Approximate values: calculated results with some random noise added.

We report the approximate r2SCAN binding energy (B_Si^- + O_C^2+ → (B_Si-O_C)^+, energy released on pairing) for an oxygen atom occupying a carbon lattice site adjacent to a boron atom occupying a silicon lattice site in 4H-silicon carbide as 2.32 eV.
Approximate PBE0 puts the binding energy (F_O^+ + V_O^0 → (F_O-V_O)^+, energy released on pairing) for a vacancy on the oxygen sublattice adjacent to a fluorine atom occupying an oxygen lattice site in cubic scandia at 0.30 eV.
For interstitial hydrogen adjacent to an yttrium atom occupying a zirconium lattice site in HZO (Pc, No. 7, an ordered alloy), the binding energy (Y_Zr^0 + H_i^+ → (Y_Zr-H_i)^+, energy released on pairing) at the approximate PBE0 level of theory is 0.07 eV.
Going by approximate r2SCAN, the binding energy (O_F^- + V_F^0 → (O_F-V_F)^-, energy released on pairing) for O on F's site next to a vacancy of F in CaF2 (Fm-3m) should be about -0.15 eV.
This section concerns selenium at a substitutional site adjacent to indium at a substitutional site in silicon, whose binding energy (In_Si^- + Se_Si^2+ → (In_Si-Se_Si)^+, energy released on pairing) in approximate HSE06 is about 1.3 eV.
Property: binding energy (C_O^+ + Hf_Ga^+ → (C_O-Hf_Ga)^2+, energy released on pairing); system: a hafnium atom occupying a gallium lattice site adjacent to a carbon atom occupying an oxygen lattice site in monoclinic gallium(III) oxide (remark: the host may rearrange around C_O–Hf_Ga(+2)); approximate r2SCAN value: -0.66 eV.
As for a beryllium atom occupying a gallium lattice site adjacent to an arsenic atom occupying a nitrogen lattice site in gallium nitride (remark: As_N–Be_Ga can rearrange into a lower defect), the binding energy (E_F = E_v + E_g/2, energy released on pairing) with approximate HSE06 comes out at about 0.45 eV.
The approximate HSE06 number for the binding energy (n-type limit, E_F = E_c, energy released on pairing) of interstitial hydrogen adjacent to a fluorine atom occupying an oxygen lattice site in zinc oxide is about -0.3 eV.
Evaluating the binding energy (Al_Si^- + O_C^2+ → (Al_Si-O_C)^+, energy released on pairing) for an oxygen atom occupying a carbon lattice site adjacent to an aluminum atom occupying a silicon lattice site in beta-silicon carbide with approximate HSE06 gives about 1.86 eV.
Entry for a germanium atom occupying an yttrium lattice site adjacent to an aluminum atom occupying an yttrium lattice site in C-type yttria: approximate PBE0 binding energy (Al_Y^+ + Ge_Y^+ → (Al_Y-Ge_Y)^2+, energy released on pairing) = 0.6 eV.
The approximate HSE06 binding energy (Fermi level at the host's own trapped hole's level, energy released on pairing) for an yttrium atom occupying a zirconium lattice site adjacent to a tantalum atom occupying a hafnium lattice site in HZO (Pc, No. 7, an ordered alloy) (remark: the host may rearrange around Y_Zr(+1)) is about 0.12 eV.
For the binding energy (C_O^2+ + Y_Hf^- → (C_O-Y_Hf)^+, energy released on pairing) of an yttrium atom occupying a hafnium lattice site adjacent to a carbon atom occupying an oxygen lattice site in hafnia (Pca2_1, No. 29), approximate HSE06 yields 1.02 eV.
